Machine-learning estimates for materials that may not exist (not simulated directly)

KCl(100)/Rb2HgO2(001), coincidence cell 2 by ML-r²SCAN+rVV10 with HSE06 band edges → valence offset (film less substrate) -2.30 eV
interface of SrSnO3 with K0.5Na0.5TaO3, coherently strained to (001)-oriented Y0.5Bi0.5Sc0.5Lu0.5O3 by an ML model of a dielectric-dependent hybrid+SOC (remark: this method failed a lab check) → electron barrier from the first layer into the second -0.05 eV
CaLiTe3Y (P2_1/m, monoclinic), Ca(Li) defect by ML-HSE06 (remark: further charges may be stable) → transition level above valence band (+1/0) 1.42 eV
Al8CoHf2 (P4/mmm, tetragonal), (215) slab by an ML model of the study of adsorption in HSE06+D4 (starting from r²SCAN's structures) → adsorption energy of H by HSE06+D4 -0.82 eV
ORb2S2Si (C2/m, monoclinic) by ML-r²SCAN, quasi-harmonic to first order → mean linear thermal expansion at 300 K by r2SCAN 27.3 10⁻⁶/K
C16H23NO8 (P1, triclinic) by ML-r²SCAN → bulk modulus 12.8 GPa
strontium metatantalate (Amm2, orthorhombic), Hf(Sr) defect, in the growth that favours it most by ML-r²SCAN with HSE06 band edges (remark: further charges may be stable) → formation energy with Fermi level in mid gap -1.98 eV
amorphous Ge25Se65Te10 by ML-r²SCAN with HSE06's shift (remark: a learned potential made the glass; this method failed a lab check) → predicted Tauc gap 1.52 eV
VIr on amorphous Al2O3 by ML-r²SCAN (remark: a learned potential made the glass) → unrelaxed work of separation 2.52 J/m²
ClDyMoO4 (P-1, triclinic) by ML-r²SCAN (remark: without LO-TO splitting) → top optical phonon 978 cm-1
GeO16Sn7 (Immm, orthorhombic) by ML-r²SCANh (remark: without LO-TO splitting) → top optical phonon 801 cm-1
Ca2CoLa2O12Te2 (R-3, rhombohedral) by ML-r²SCAN+U and HSE06 → static permittivity 18.0
MgO(100) covered by SrNbO3(010) by ML-r²SCAN+rVV10 with HSE06 band edges (remark: this method failed a lab check) → electron barrier 2.45 eV
Ca3O18Rb4Te6Tl2 (Cmcm, orthorhombic) by ML-r²SCAN+U → mean electron mass 1.35 m_e
Si0.9Ga0.1O1.67N0.19 on a GaN substrate by ML-r²SCAN with hybrid band edges (remark: a learned potential made the glass; this method failed a lab check) → electron barrier 3.42 eV
BeCo2Ge12Os14Yb8 (P4/mmm, tetragonal), (001) slab by ML-r²SCAN → surface energy 1.33 J/m2
As2S6Sn2 (P2_1/c, monoclinic), (010) slab, from the bulk band edges by ML-HSE06 → ionization energy 5.80 eV
Cr2Cu3Ge3O3S9 (P6_3/m, hexagonal), (10-10) slab by ML-r²SCAN+U+rVV10 → surface energy 0.65 J/m2
Hf0.6Si0.4O2 on a GaN substrate by ML-r²SCAN with hybrid band edges (remark: a learned potential made the glass; this method failed a lab check) → electron barrier 2.73 eV
HfNO3Ta (P2_1/c, monoclinic), (001) slab by ML-r²SCAN → surface energy 1.44 J/m2
C16H11BrN2O3 (P-1) by ML-r²SCAN and r²SCAN+rVV10 → static permittivity 4.28
Nb3Ta9Ti2 (P321, trigonal) by ML-r²SCAN → plasma frequency 4.56 eV
CoLi3O4 (Pmn2_1, orthorhombic) by ML-r²SCAN+U → shear modulus 29.9 GPa
Zn3Ta on amorphous HfSiO4 by ML-r²SCAN (remark: a learned potential made the glass) → unrelaxed work of separation 0.60 J/m²